These calculated values have been blurred a little, so none is exact

InP (F-43m), Be on interstitial sites, q = +2, zinc-blende by approximate r2SCAN => kinetic barrier to long-range diffusion (in all three dimensions) 0.74 eV
Si (Fd-3m), interstitial N atoms with charge +1, diamond-cubic by approximate HSE06 (remark: The lowest form's or the saddle's largest moves, in the smaller cell and then in HSE06, add up to over 0.8 Å, so HSE06's value is less sure) => activation energy for migration (along [0 1 1]) 1.12 eV
CoSi2 (Fm-3m), interstitial B diffusion, fluorite-type by approximate r2SCAN (remark: The final single points moved r2SCAN's barrier by -0.30 eV, so it depends on the k-points, or on which electronic state a run finds; In r2SCAN a form with the displaced host atom further from the guest, or the host further rearranged, lies up to 0.7 eV below the lowest compact form) => migration barrier (in all three dimensions) 1.75 eV
Al2O3 (R-3c), +2 state of mobile interstitial Be, corundum by approximate r2SCAN => migration barrier (in all three dimensions) 2.1 eV
ZrN (Fm-3m), phosphorus hopping via vacancies, rock-salt, on N's site, paired with a vacancy of N by approximate r2SCAN => rate-limiting migration barrier (in all three dimensions) 3.69 eV
YF3, 0 state of interstitial Si, orthorhombic by approximate r2SCAN => hopping barrier for long-range diffusion (along [0 1 0]) 0.78 eV
Sc2O3 (Ia-3), migration of interstitial Mn, bixbyite, charge +3, unpaired electrons: 4 by approximate HSE06 => migration barrier (in all three dimensions) 1 eV
GaSb (F-43m), Mn_i carrying total charge +2, zinc-blende, unpaired electrons: 5 by approximate r2SCAN => long-range migration barrier (in all three dimensions) 0.36 eV
orthorhombic Si2N2O, Cr atom at an interstitial site, q = +1, unpaired electrons: 5 by approximate HSE06 => migration barrier (along [0 0 1]) 0.04 eV
rutile TiO2, As(i)^+5 by approximate r2SCAN (remark: The test that the top is a first-order saddle didn't settle) => migration barrier (along [0 0 1]) 0.12 eV
Si3N4 (P63/m), interstitial helium diffusion, β-phase, charge 0 by approximate r2SCAN => rate-limiting migration barrier (along [0 0 1]) 0.03 eV
MgO, Cu in interstitial configuration in charge state +1, rock-salt by approximate r2SCAN => migration enthalpy (in all three dimensions) 0.3 eV